Estimates from a network trained on simulations for possibly hypothetical materials:

orthorhombic Ga₂NiPr in Cmmm by ML-r2SCAN -> heat of formation -0.7 eV per atom
film of Pt₃Sn(111) on scheelite-type SrMoO₄(112) by ML-r²SCAN+rVV10 with HSE06 band edges -> Schottky barrier Φ_n 1.6 eV
cubic Al₃InP₄ in P-43m, Si substituting for Al (SiAl) by ML-HSE06 (remark: further charges may be stable) -> E(1+/0) - E_VBM 2.4 eV
Ba2AgZn7 in P-4m2 by ML-r2SCAN -> ρ(300 K) 46 μΩ cm
orthorhombic Ni₄Tb₁₁Zn₉ in Cmmm by ML-r2SCAN -> heat of formation -0.4 eV per atom
monoclinic barium calcium tungstate (Ba₂CaWO₆) in C2/m by ML-r2SCAN (remark: without LO-TO splitting) -> top zone-centre optical mode 827 1/cm
monoclinic As₂BaS₆Si in P2₁/c by ML-r2SCAN -> elastic shear modulus 10 GPa
Ru(0001)–monolayer α-In₂Se₃ (tetrahedral In down) interface by ML-r²SCAN+rVV10 with HSE06 band edges (remark: this method failed a lab check) -> Schottky barrier Φ_n 0.1 eV
InZr2TiN5 in Pnma by ML-r²SCANh -> heat of formation -1.3 eV per atom
Th7NbN8 in P63/mmc, (10-10) surface by ML-r2SCAN -> work function φ 2.6 eV
orthorhombic F₂O₃WZn in Cmcm, In substituting for Zn (InZn) by ML-HSE06 (remark: further charges may be stable) -> E(1+/0) - E_VBM 4.4 eV
rhombohedral AlLa₃O₆ in R-3, La-on-Al antisite (LaAl) by ML-r²SCAN with HSE06 band edges (remark: further charges may be stable) -> E(0/1-) - E_VBM 4.9 eV